# Estimates from a network trained on simulations for materials that may not exist

Task: estimate the ML-r2SCAN meta-GGA result for a neutral vacancy on the P sublattice in ZrSi₂P₄ (P3̄m1) (P-rich).
Answer: formation enthalpy 2.07 eV

Task: estimate the ML-r2SCAN+rVV10 result for a neutral vacancy on the Mo sublattice in MoSeS (P6̄m2) (Mo-rich).
Answer: formation enthalpy 6.15 eV

Q: What does ML-r2SCAN meta-GGA give for a neutral vacancy on the Sn sublattice in In₇Ag₄Sn (P3̄) (Sn-rich)?
A: The formation enthalpy is 0.40 eV.

Q: What does ML-r2SCAN meta-GGA give for a neutral vacancy on the Ga sublattice in SrAgGa₃ (Cmcm) (Ga-rich)?
A: The formation enthalpy is 1.17 eV.

Task: estimate the ML-r2SCAN meta-GGA result for a neutral Ni vacancy in Hf2Ta2Ni2Co3 (I4/mmm) (Ni-rich).
Answer: formation enthalpy 1.86 eV

Task: estimate the ML-r2SCAN+rVV10 result for a neutral Se vacancy in Pd3MoSe8 (P-6m2) (Se-rich).
Answer: formation enthalpy 1.61 eV

Task: estimate the ML-r2SCAN meta-GGA result for a neutral vacancy on the O sublattice in CuSc₂O(SeO₃)₃ (Pmna) (O-rich).
Answer: formation enthalpy 2.21 eV

Task: estimate the ML-r2SCAN meta-GGA result for a neutral Se vacancy in Li2Mg10Cr3Ag3Ru2Se20 (C2/c) (Se-rich).
Answer: formation enthalpy 2.42 eV

Task: estimate the ML-r2SCAN meta-GGA result for a neutral W vacancy in Mg3Mn2Ru10W5 (C2) (W-rich).
Answer: formation enthalpy 2.47 eV

Task: estimate the ML-r2SCAN+rVV10 result for a neutral S vacancy in BaPdS2 (Cmcm) (S-rich).
Answer: formation enthalpy 2.21 eV

Q: What does ML-r2SCAN meta-GGA give for a neutral vacancy on the Si sublattice in ScOsSi (P6̄2m) (Si-rich)?
A: The formation enthalpy is 3.72 eV.

Task: estimate the ML-r2SCAN meta-GGA result for a neutral vacancy on the Co sublattice in Sr₂Cr₉Co₅As₁₆ (Pm) (Co-rich).
Answer: formation enthalpy 0.65 eV

Task: estimate the ML-r2SCAN+rVV10 result for a neutral vacancy on the Te sublattice in Ag₂Cd₃Te₄ (Ibam) (Te-rich).
Answer: formation enthalpy 1.94 eV

Task: estimate the ML-r2SCAN meta-GGA result for a neutral vacancy on the Ir sublattice in Ir₂CuGa₄ (R3̄m) (Ir-rich).
Answer: formation enthalpy 1.22 eV

Task: estimate the ML-r2SCAN meta-GGA result for a neutral vacancy on the N sublattice in LuGa₃N₄ (P4̄3m) (N-rich).
Answer: formation enthalpy 3.00 eV

Q: What does ML-r2SCAN meta-GGA give for a neutral vacancy on the Au sublattice in AuZr₆N₂ (Immm) (Au-rich)?
A: The formation enthalpy is 3.25 eV.

Task: estimate the ML-r2SCAN meta-GGA result for a neutral vacancy on the N sublattice in Hf₃SiN (Cmcm) (N-rich).
Answer: formation enthalpy 4.37 eV

Task: estimate the ML-r2SCAN meta-GGA result for a neutral vacancy on the Pr sublattice in PrWGe₄ (Pbam) (Pr-rich).
Answer: formation enthalpy 4.09 eV

Q: What does ML-HSE06 hybrid DFT give for a neutral vacancy on the O sublattice in Cs₂CeTe₃O₁₂ (R3̄m) (O-rich)?
A: The formation enthalpy is 1.93 eV.

Q: What does ML-r2SCAN meta-GGA give for a neutral vacancy on the In sublattice in Dy₂InZr (Cmcm) (In-rich)?
A: The formation enthalpy is 2.83 eV.

Q: What does ML-r2SCAN meta-GGA give for a neutral vacancy on the Ge sublattice in SrZr₂Ge₄O₁₃ (Cmce) (Ge-rich)?
A: The formation enthalpy is 9.48 eV.

Q: What does ML-r2SCAN meta-GGA give for a neutral vacancy on the Ca sublattice in CaAg₄Al₂ (I4/mmm) (Ca-rich)?
A: The formation enthalpy is 2.21 eV.

Task: estimate the ML-r2SCAN meta-GGA result for a neutral vacancy on the Be sublattice in Ir₃BeSi₂ (P3̄m1) (Be-rich).
Answer: formation enthalpy -0.08 eV

Task: estimate the ML-r2SCAN meta-GGA result for a neutral vacancy on the O sublattice in Sc₄PoGe₃O₁₄ (R3̄m) (O-rich).
Answer: formation enthalpy 3.87 eV

Q: What does ML-r2SCAN meta-GGA give for a neutral vacancy on the O sublattice in Pb₂IrO₆ (Pbcn) (O-rich)?
A: The formation enthalpy is 1.22 eV.

Q: What does ML-r2SCAN+rVV10 give for a neutral vacancy on the Zn sublattice in Zn₃Sb₂P₄ (P2₁/c) (Zn-rich)?
A: The formation enthalpy is 1.76 eV.

Q: What does ML-r2SCAN meta-GGA give for a neutral vacancy on the O sublattice in AlBi₂O₆ (P4̄2₁m) (O-rich)?
A: The formation enthalpy is 0.51 eV.

Q: What does ML-r2SCAN meta-GGA give for a neutral vacancy on the Ti sublattice in Ba₆Ca₂Ti (C2/m) (Ti-rich)?
A: The formation enthalpy is 0.38 eV.

Task: estimate the ML-r2SCAN meta-GGA result for a neutral vacancy on the Sn sublattice in Sr₃Rh₄Sn₁₃ (Pm3̄n) (Sn-rich).
Answer: formation enthalpy 0.77 eV

Q: What does ML-r2SCAN meta-GGA give for a neutral vacancy on the Rh sublattice in Ba₈Sr₃Al₄In₄Rh (P3m1) (Rh-rich)?
A: The formation enthalpy is 1.53 eV.

Task: estimate the ML-r2SCAN meta-GGA result for a neutral vacancy on the Mn sublattice in Mn₃W₂Si (C2/m) (Mn-rich).
Answer: formation enthalpy 1.58 eV

Q: What does ML-r2SCAN meta-GGA give for a neutral vacancy on the O sublattice in Ra₂CrPaO₆ (Fm3̄m) (O-rich)?
A: The formation enthalpy is 6.01 eV.